Throughout this document, values are a machine-learned model's estimates of what the named functional would produce, not calculations or measurements. Some random noise has been added.

Note that the surrogate DFT (r2SCAN) relaxed work of separation (impurity left on the energetically preferred surface) for the K(110)/TiAl-ended Ti₃AlC(001) (antiperovskite type) interface after the addition of oxygen at 1.43 monolayer coverage (remark: not checked against measurements) is about 0.3 J/m^2.
The short answer is that the surrogate r²SCAN+rVV10 relaxed work of separation (cost per unit area of detaching the film, with the impurity on the more favourable face) for an overlayer of Pd(111) on TiN(110) (rock salt type) with 13.6 oxygen atoms per square nanometre at the buried interface (remark: this method has passed no lab check, and failed one on pairs that react) is 0.8 J/m^2.
If surrogate hybrid DFT (HSE06) is used for the complex formed when an extra palladium atom between lattice sites joins the B4V complex in diamond-cubic Ge (Fd-3m) (remark: all defects neutral), the resulting incremental interstitial binding energy is about 2.9 eV.
Surrogate hybrid DFT (HSE06) total association energy (energy released when the vacancy and all dopants come together, all species neutral) for a dopant-vacancy complex of composition SiB3V in diamond-cubic Ge (Fd-3m): 0.1 eV.
In the surrogate hybrid DFT (HSE06) description of O on P's site next to Zr on In's site in zinc-blende InP (F-43m), the pairing energy (neutral pair from neutral constituents, > 0 is attractive) is 0.9 eV.
At the surrogate hybrid DFT (HSE06) level, the binding energy (positive if they attract) (between neutral defects) for the F_Sb-Na_Ga complex in GaSb (gallium(III) antimonide) is about 2.42 eV.
Within surrogate hybrid DFT (HSE06), the pair binding energy for neutral pair from neutral constituents (energy cost of separating the pair) for Zn on Ge's site next to interstitial C in zinc-blende SiGe (F-43m, an ordered alloy) comes to 1.7 eV.
We report the surrogate r²SCAN+rVV10 relaxed work of separation (impurity left on the energetically preferred surface) for the Ag(111)/HfO₂(001) (baddeleyite structure) stack with 3.8 atoms/nm² of nitrogen between the layers (remark: this method failed a lab check: a work of adhesion's change between two substrates) as 0.83 J/m^2.
When a H–H defect pair (H(O)–H(i)) in alpha-aluminum(III) oxide (R-3c, no. 167) is treated with surrogate hybrid DFT (HSE06), the binding energy E_b (neutral pair from neutral constituents, energy cost of separating the pair) is 2.9 eV.
Question: For gallium occupying one Si site placed at the a-Dy₀.₆Hf₀.₄O₁.₇-on-SiGe₃(001) interface (remark: an idealized interface; a learned potential made the glass), what is the interface segregation energy (lowest-energy interface site minus semiconductor bulk site) in surrogate DFT (r2SCAN)? Answer: -0.12 eV.
